Calculated results with some random noise added

Calculations on Cᵢ–Si_C in 4H-silicon carbide [P6₃mc] with approximate hybrid DFT (HSE06) yield a complex binding energy ((Si_C–Cᵢ)[0] formed from Si_C[0] + Cᵢ[0], positive means attraction) of 1.15 eV.
Calculations on Be_Al–Be_Al in AlN (aluminum nitride) with approximate hybrid DFT (HSE06) yield a complex binding energy ((Be_Al–Be_Al)[2−] formed from Be_Al[−] + Be_Al[−], positive means attraction) of -0.62 eV.
With approximate hybrid DFT (HSE06), we obtain for Oᵢ–Sn_Hf in monoclinic hafnium oxide [P2₁/c] a complex binding energy (Fermi level at the host's own trapped hole's level, positive means attraction) of 0.22 eV.